Surrogate-model predictions

Compound & Theory & Remark & Work of separation W$_{sep}$ [J/m2] \\
\hline
PtSi(101) grown on CuRhO$_{2}$(10$\bar{1}$4) & surrogate r2SCAN+rVV10 & this method failed a lab check: work of separation & 2.6 \\
TiAl(110) grown on Zr$_{2}$Ni(101) & surrogate r2SCAN+rVV10 & - & 3 \\
Ta$_{2}$Se(001) grown on Pr$_{2}$O$_{2}$S(0001) & surrogate r2SCAN+rVV10 & this method failed a lab check: work of separation & 0.5 \\
NaYS$_{2}$(0001) grown on BaCu$_{4}$S$_{3}$(010) & surrogate r2SCAN+rVV10 & - & 1.1 \\
Pd$_{3}$B(010) grown on ZnO(10$\bar{1}$0) & surrogate r2SCAN+rVV10 & this method failed a lab check: work of separation & 1.5 \\
AlB2-type YSi$_{2}$(11$\bar{2}$0) grown on Ta$_{3}$Al$_{2}$C(110) & surrogate r2SCAN+rVV10 & - & 2.9 \\
TiRe(110) grown on LaFeO$_{3}$(100) & surrogate r2SCAN+rVV10 & this method failed a lab check: work of separation & 2.9 \\
NiB(111) grown on CsF(100) & surrogate r2SCAN+rVV10 & this method failed a lab check: work of separation & 0.4 \\
Mo$_{2}$N(100) grown on Hf(10$\bar{1}$0) & surrogate r2SCAN+rVV10 & - & 4.2 \\
Fm-3m HfN(100) on F-43m SiGe(110) & surrogate r2SCAN+rVV10 & this method failed a lab check: work of separation & 2.4 \\
Cmcm ScSi(111) on R-3m Pt3Te4(0001) & surrogate r2SCAN+rVV10 & - & 1 \\
CuAu$_{3}$(100) grown on HgCdTe$_{2}$(001) [zincblende (100)] & surrogate r2SCAN+rVV10 & this method failed a lab check: work of separation & 1 \\